Approximate values from a learned model for known or invented materials.

With ML-HSE06 with spin–orbit coupling, we obtain for a Hg0.25Zn0.75Se0.625Te0.375/InAs0.0625P0.9375 heterostructure on a (001) InP substrate (remark: this method failed a lab check) a valence band offset ΔE_v (positive if lower in the second layer) of 0.23 eV. Calculations on the Sn (101)–1L PbI2 interface with ML-r2SCAN+rVV10 yield an energy per unit area to separate the interface into unrelaxed slabs of 0.22 J m⁻². With ML-DFT (r2SCAN), we obtain for a neutral oxygen monovacancy (V(O)) in Zn2Mn3O8 (zinc manganese oxide) in C2/m (at the O-rich extreme) a defect formation energy of 3.17 eV. Calculations on V2Cu9Ir3Rh10 in Pmma with ML-DFT (r2SCAN) yield a bulk modulus K of 237 GPa. With ML-r2SCAN+U, we obtain for Ag2WF6 (silver tungsten fluoride) in P42/mnm an effective mass of holes of 6.2 m_0. With ML-r2SCAN with HSE06 band edges, we obtain for Tm on Au's site in AuAlS2 in P-4m2 (in the growth that favours it most) (remark: further charges may be stable) a ΔH_f (E_F = E_VBM + E_g/2) of 2.65 eV. Calculations on a neutral scandium monovacancy (V(Sc)) in Sc9O2 (scandium oxide) in Cmc21 (at the Sc-rich extreme) with ML-DFT (r2SCAN) yield a defect formation energy of 1.83 eV. With ML-DFT (r2SCAN), we obtain for K2TlCa2F7 in I4/mmm an electron band mass of 0.88 m_0. Calculations on melt-quenched amorphous ZnGaSiOx (Zn:Ga:Si = 67:18:15) with ML-DFT (r2SCAN) (remark: a learned potential made the glass) yield a static relative permittivity of 10.8. With ML-hybrid DFT (HSE06), we obtain for a Cu2Li2Si4O11(010) slab in P-1 (from the bulk band edges) an IP of 7.58 eV. Calculations on Ti(0001) on AlF3(10−10) (rhombohedral trifluoride structure) with ML-r2SCAN+rVV10 (remark: this method failed a lab check) yield a work of separation W_sep of 1.45 J m⁻². With ML-DFT (r2SCAN), we obtain for melt-quenched amorphous tantalum scandium silicon oxide (Sc/(Ta+Sc+Si) = 0.14, Si/(Ta+Sc+Si) = 0.1) (remark: a learned potential made the glass) an estimated electronic gap counting tail states of 3.68 eV.